Task: estimate the ML-r²SCAN with HSE06 band edges result for Ga_i in cubic magnesium gallium sulfide (space group Fd-3m) (at the allowed chemical potentials that minimize its formation energy) (remark: further charges may be stable).
Answer: formation energy with the Fermi level at midgap 0.9 eV

Q: What does ML-r²SCAN on a learned potential's paths give for Mg vacancy hopping in monoclinic LaMg2TaO6 (space group C2/c) (ion charge: 2, path: the easiest)?
A: The migration barrier is 1.4 eV.

Task: estimate the ML-DFT-r2SCAN result for Ni2TiSn (space group Fm-3m).
Answer: bulk resistivity at room temperature 65 μΩ cm

Task: estimate the ML-DFT-r2SCAN result for cubic perovskite barium lithium fluoride(1 1 0) surface.
Answer: E_vac − E_VBM 8.2 eV

Q: What does ML-r²SCAN+rVV10 give for monolayer PtSe2 on CuZn(110)?
A: The rigid work of separation is 0.9 J/m².

Q: What does ML-r²SCAN+rVV10 give for glassy B–H (39 at.% B and 61 at.% H, mass density 1.827 g cm⁻³) (remark: a learned potential made the glass)?
A: The E-modulus is 132 GPa.

Q: What does ML-DFT-r2SCAN give for monoclinic magnesium scandium sulfide (space group C2/m)?
A: The hole effective mass is 0.8 m_e.

Q: What does ML-DFT-r2SCAN give for tetragonal Gd2AlSn8 (space group P4/mmm)?
A: The plasma frequency ω_p is 4.6 eV.

Task: estimate the ML-r²SCAN+U result for rhombohedral FeGaF6(11-26) surface (space group R-3).
Answer: surface energy γ 0.9 J/m²

Task: estimate the ML-r²SCAN+rVV10 result for tetragonal C6H13CdNO9 (space group I4mm) (remark: without LO-TO splitting).
Answer: highest phonon wavenumber at q = 0 (without LO–TO splitting) 3562 cm^-1

Q: What does ML-DFT-r2SCAN give for the (112) surface of LiZnPSe4 (space group I-4)?
A: The surface energy γ is 0.3 J/m².

Task: estimate the ML-DFT-HSE06 result for NaPdAu2Te2 (space group P-3m1).
Answer: predicted E_g 0.0 eV

Q: What does ML-r²SCAN with HSE06 band edges give for the WNi4/4H-SiC (0001) metal-semiconductor junction (remark: this method failed a lab check)?
A: The n-type barrier height is 1.5 eV.

Task: estimate the ML-DFT-r2SCAN result for rhombohedral Fe3Co3As (space group R-3m) (remark: without LO-TO splitting).
Answer: highest phonon wavenumber at q = 0 (without LO–TO splitting) 305 cm^-1

Task: estimate the ML-r²SCAN+rVV10 with HSE06 band edges result for P63mc ZnO(11-20) on P4mm BaTiO3(110).
Answer: valence band step from BaTiO3 to ZnO 0.4 eV

Q: What does ML-r²SCAN+rVV10 give for F-43m GaP(110) on Pm-3m KHgF3(100), fit 4 (remark: this method failed a lab check)?
A: The separation work is 1.7 J/m².

Q: What does ML-DFT-r2SCAN give for tetragonal Nb4CoSi (space group P4/mcc)?
A: The bulk resistivity at room temperature is 109 μΩ cm.

Q: What does ML-DFT-r2SCAN give for orthorhombic CdZnS2 (space group Pna21)?
A: The formation energy is -0.9 eV atom⁻¹.

Q: What does ML-r²SCAN+rVV10 give for the ruthenium aluminide (110)/aluminum phosphate (10−12) interface (remark: this method failed a lab check)?
A: The ideal work of separation (W_sep) is 0.8 J/m².

Task: estimate the ML-HSE06 + SOC result for In0.8125Ga0.1875As0.0625P0.9375/Hg0.4375Mg0.5625Se on InP(001) (remark: this method failed a lab check).
Answer: valence band step from Hg0.4375Mg0.5625Se to In0.8125Ga0.1875As0.0625P0.9375 0.5 eV

Q: What does ML-DFT-r2SCAN give for orthorhombic Ag5Ga2P (space group Pbam)?
A: The predicted E_g is 0.0 eV.

Q: What does ML-DFT-r2SCAN give for orthorhombic Bi10Hf10O (space group Immm)?
A: The bulk resistivity at room temperature is 87 μΩ cm.

Task: estimate the ML-DFT-r2SCAN result for trigonal Ba3Lu2UO9 (space group P-3m1).
Answer: hole effective mass 1.8 m_e

Q: What does ML-DFT-r2SCAN give for rhombohedral LaSAt (space group R-3m)?
A: The bulk modulus B is 15 GPa.